Estimates, from a fitted model

# ML-estimated static relative permittivity; ML-estimated characteristic Debye temperature [K]; ML-estimated temperature of fusion [K]; ML-estimated enthalpy of formation from the elements [eV/at.]
Nb<sub>4</sub>O<sub>11</sub>Sr (P6<sub>3</sub>22) 47.0, 390, 1744, -3.00
CaLiO<sub>4</sub>V 9.1, 480, 1541, -2.82
BaF<sub>6</sub>Mn 8.7, 290, 996, -3.25
Co<sub>0.8</sub>Ca<sub>0.2</sub>V<sub>2</sub>O<sub>6</sub> 11.5, 420, 1227, -2.24
S<sub>0.85</sub>Se<sub>0.15</sub> 6.2, 170, 366, -0.02
Ca<sub>2</sub>O<sub>6</sub>SnW 24.4, 380, 1641, -2.60
EuGeH<sub>3</sub>O<sub>7</sub>S 8.2, 400, 920, -1.86
Ba<sub>2</sub>La<sub>0.0356</sub>Gd<sub>0.0004</sub>NbInO<sub>6.05</sub> 30.0, 450, 2270, -2.95
Al<sub>0.93</sub>La<sub>0.07</sub>N 12.0, 810, 2365, -1.61
BeGaHO<sub>5</sub>Si 7.0, 690, 1478, -2.56
BrCd 13.4, 140, 699, -0.80
KO<sub>5</sub>TiV 18.9, 460, 1374, -2.77
KTa<sub>0.6</sub>Nb<sub>0.4</sub>O<sub>3</sub> (P4mm) 641, 470, 1895, -2.88
Ba<sub>0.9</sub>Cr<sub>0.1</sub>P<sub>2</sub> 15.6, 260, 1389, -0.91
GeNaO<sub>4</sub>Rb<sub>3</sub> 8.4, 250, 1108, -1.92
Cs<sub>2</sub>INb<sub>3</sub>O<sub>13</sub>Sr<sub>2</sub> 38.8, 320, 1517, -2.63
PbTi0.46Hf0.54O3 350, 290, 1553, -2.63
Cl<sub>3</sub>Li<sub>6</sub>P 9.2, 440, 1032, -1.50
BaO<sub>10</sub>Sc<sub>2</sub>Ti<sub>3</sub> 57, 530, 1903, -3.50
CaW<sub>0.9</sub>Mo<sub>0.1</sub>O<sub>4</sub> 10.7, 340, 1700, -2.77
O<sub>5</sub>TiY<sub>2</sub> (C2/c) 15.7, 520, 2350, -3.75
Gd<sub>2</sub>Zr<sub>1.88</sub>Ti<sub>0.12</sub>O<sub>7</sub> 38.6, 510, 2436, -3.79
CaLa<sub>2</sub>MnO<sub>6</sub> 22.2, 420, 2129, -3.22
CrH<sub>6</sub>O<sub>7</sub>Se (Cc) 5.9, 380, 673, -1.20
CaMnNbRb<sub>3</sub>S<sub>6</sub> 10.1, 230, 1286, -1.52
O<sub>6</sub>SeZn<sub>3</sub> 10.0, 370, 1271, -1.45
Li2CuZrO4 15.5, 540, 1675, -2.50
NaSiNO 7.5, 680, 1603, -1.97
BaHN (Pmmn) 19.2, 230, 955, -0.71
CoIrWO6 15.9, 390, 1588, -1.54
CsAlSe2 7.3, 140, 1139, -1.40
IrO<sub>3</sub>Ti 27.3, 440, 1712, -2.03